crystal	symmetry	case	functional	formation energy [eV]
tetragonal Ta<sub>2</sub>GeIr<sub>3</sub>	No. 109	neutral germanium vacancy defect, Ge-rich chemical potentials	ML-r2SCAN meta-GGA	1.5
tetragonal LaCo<sub>4</sub>Ge<sub>4</sub>	No. 87	neutral lanthanum vacancy defect, La-rich chemical potentials	ML-r2SCAN meta-GGA	3.7
orthorhombic Tm<sub>6</sub>W<sub>23</sub>	No. 64	neutral tungsten vacancy defect, W-rich chemical potentials	ML-r2SCAN meta-GGA	2.7
CuZn2AlSe4	I-42m	neutral Cu vacancy, Cu-rich	ML-r2SCAN meta-GGA	0.5
monoclinic C<sub>10</sub>H<sub>22</sub>O<sub>2</sub>	No. 14	neutral hydrogen vacancy defect, H-rich chemical potentials	ML-r2SCAN meta-GGA	1.8
BiAl3Te6	C2, no. 5	neutral missing tellurium atom (v_Te), under tellurium-rich conditions	ML-r2SCAN+rVV10	1.9
monoclinic Ba<sub>2</sub>CuBr<sub>3</sub>	No. 11	neutral bromine vacancy defect, Br-rich chemical potentials	ML-r2SCAN+rVV10	3.9
BaZrGeSeO4	P2_1/c	point defect V_{O}⁰, under oxygen-rich conditions	ML-r2SCAN meta-GGA	4.0
tetragonal HfMn<sub>2</sub>Au	No. 123	neutral manganese vacancy defect, Mn-rich chemical potentials	ML-r2SCAN meta-GGA	1.2
monoclinic PdSc<sub>2</sub>O<sub>4</sub>	No. 13	neutral oxygen vacancy defect, O-rich chemical potentials	ML-r2SCAN meta-GGA	3.2
orthorhombic Y<sub>3</sub>Zn<sub>9</sub>Si<sub>2</sub>	No. 71	neutral silicon vacancy defect, Si-rich chemical potentials	ML-r2SCAN meta-GGA	1.4
tetragonal SiFe<sub>4</sub>B<sub>2</sub>P	No. 140	neutral silicon vacancy defect, Si-rich chemical potentials	ML-r2SCAN meta-GGA	1.2
PdIn3	Pnma	neutral In vacancy, In-rich	ML-r2SCAN meta-GGA	0.6
GeIr2O6	Amm2	neutral O vacancy, O-rich	ML-r2SCAN meta-GGA	3.2
orthorhombic CePtSb	No. 59	neutral platinum vacancy defect, Pt-rich chemical potentials	ML-r2SCAN meta-GGA	1.7
tetragonal cadmium gallium oxide	No. 82	neutral oxygen vacancy defect, O-rich chemical potentials	ML-HSE06 hybrid DFT	4.0
orthorhombic CeFeSi	No. 59	neutral iron vacancy defect, Fe-rich chemical potentials	ML-r2SCAN meta-GGA	0.9
cubic Na<sub>2</sub>Mg<sub>2</sub>P<sub>3</sub>O<sub>9</sub>N	No. 198	neutral nitrogen vacancy defect, N-rich chemical potentials	ML-r2SCAN meta-GGA	4.8
La2YScHg2Ir2	C2/c	neutral La vacancy, La-rich	ML-DFT (PBEsol)	3.0
CoF2	Pbca	neutral Co vacancy, Co-rich	ML-r2SCAN+U	4.7
Si(CN2)2	Pn-3m	neutral N vacancy, N-rich	ML-r2SCAN meta-GGA	3.5
Ba2CoWO6	R-3m	neutral W vacancy, W-rich	ML-r2SCAN+U	11.5
orthorhombic TiAl<sub>9</sub>In<sub>3</sub>SiC<sub>3</sub>	No. 63	neutral indium vacancy defect, In-rich chemical potentials	ML-r2SCAN meta-GGA	0.4
monoclinic Sc<sub>3</sub>As<sub>2</sub>Se<sub>6</sub>	No. 12	neutral arsenic vacancy defect, As-rich chemical potentials	ML-r2SCAN+rVV10	-0.1